Neural-network predictions for possibly hypothetical materials

Q: What does ML-HSE give for interstitial O in TbB3O6 (P1) (remark: further charges may be stable; 4f levels left out)?
A: The transition level below conduction band (+1/0) is 6.28 eV.

Task: estimate the ML-r²SCAN result for MoIrSi (Pnma).
Answer: elastic constant (C12) 206 GPa

Task: estimate the ML-r²SCAN+U result for Ag2ZnMn2O6 (C2/m).
Answer: distance to the next valence band of its spin 0.226 eV

Q: What does ML-r²SCAN give for Mg4PtAl3 (P4/mmm)?
A: The rms Fermi velocity is 10.2 ×10⁵ m/s.

Q: What does ML-r²SCAN give for TlIrF4 (P4/mmm)?
A: The estimated band gap with spin-orbit coupling is 1.39 eV.

Task: estimate the ML-r²SCAN+rVV10 result for CaYRu (I4mm).
Answer: absorption of a small sphere in water (700 to 1350 nm) 6.90 μm²/μm³

Q: What does ML-r²SCAN+rVV10 give for Ti3Fe18Te2Pd14Pt15 (P4/mmm)?
A: The net moment is 1.128 μB/atom.

Task: estimate the ML-r²SCAN result for rubidium tantalate (R3c).
Answer: Poisson ratio 0.269

Task: estimate the ML-r²SCAN+U result for Sr2Lu2MnSe6 (C2/m).
Answer: hole density of states mass 3.43 m_e

Task: estimate the ML-r²SCAN result for Mg2Cu3Zn (R-3m).
Answer: lowest plasmon 11.7 eV

Q: What does ML-r²SCAN and r²SCAN+rVV10 give for C5H8LiTaO4 (P1)?
A: The highest polar longitudinal frequency is 3263 cm-1.

Q: What does ML-r²SCAN+rVV10 with HSE06 band edges give for Pm-3m ScF3(100) on I4/mcm Ba3TiS5(001)?
A: The conduction offset (film less substrate) is 1.01 eV.

Q: What does ML-r²SCAN+rVV10 give for Cs2SnS3 (C2/m)?
A: The hydrostatic bulk modulus is 16 GPa.

Q: What does ML-r²SCAN give for Dy4O5S (P-3m1)?
A: The ionic permittivity is 11.1.

Task: estimate the ML-r²SCAN+rVV10 result for a film of Pd(001) on K-terminated cubic perovskite-type KMgF3(001) (remark: this method failed a lab check).
Answer: work of adhesion (at most twice the metal's surface energy) 0.435 J/m²

Task: estimate the ML-r²SCAN result for a neutral N vacancy in PoTi2Sn3B2O9N2 (P312).
Answer: change of the net moment by a vacancy 1.003 μB